Estimated by a model fitted to DFT

Calculations on the Br_O–V_O complex in charge state +3 in rutile GeO2 with ML-HSE06 yield a kinetic barrier to long-range diffusion of 2.58 eV.
With ML-HSE06, we obtain for Pd on interstitial sites, q = +1 in La2O3 (P-3m1) (hexagonal) an activation energy for migration of 0.72 eV.
Calculations on Hf_B + V_B complex, q = +2 in zinc-blende BAs with ML-estimated r2SCAN yield an activation energy for migration of 3.64 eV.
With estimated r2SCAN, we obtain for the +2 state of Co(i) in hafnon, HfSiO4 a rate-limiting migration barrier of 0.51 eV.
Calculations on interstitial C, q = -1 in Si (diamond-cubic) with surrogate r2SCAN yield a long-range migration barrier of 0.56 eV.
With ML-r2SCAN, we obtain for the Na interstitial, q = +1 in rock-salt MgO a migration enthalpy of 1.12 eV.
Calculations on mobile interstitial Bi in the +3 charge state in Si3N4 (β-phase) with ML-r2SCAN yield a migration barrier of 0.42 eV.
Calculations on Pd migration by the interstitial mechanism in SnO (P4/nmm) (tetragonal, charge +2) with ML-r2SCAN yield a diffusion barrier of 0.93 eV.